Estimates, from a fitted model

Columns: ML-estimated highest phonon frequency [cm⁻¹]; ML-estimated volume per atom [Å³]; ML-estimated Debye temperature Θ_D [K]
NaAlH₈W₆N₁₂ 2104 9.93 424
Ni8.3Cr0.7S8 372 14.17 385
BaSe₀.₉₆S₀.₀₄ 138 35.6 207
CrFe(PO₄)₂ 1184 11.38 571
Co2ZnAs2 297 14.58 313
Sr2Fe0.74Ni0.25Te0.675Se0.225O6 777 12.45 429
Rb₂LiYCl₆ 300 27.6 216
BiAsSe3 (Pnma) 239 26.1 175
Gd₂RuBaO₆ 717 14.05 352
GaSb₀.₀₃As₀.₉₇ 270 22.8 341
EuFeS₃ 369 20.1 279
Ga₀.₉Al₀.₁Se 371 24.3 213
IrCCl₂O 1770 21.2 158
ZrF₂ 472 13.06 382
BaCOF₄ (P2₁/c) 1443 13.81 281
Pr₆Bi₂RuC₄O₁₆ 1374 14.94 317